monoclinic CuY2Ge2O8 (Cm), at 300 kelvin by ML-r2SCAN → isotopically pure κ_ph 3.4 W/m-K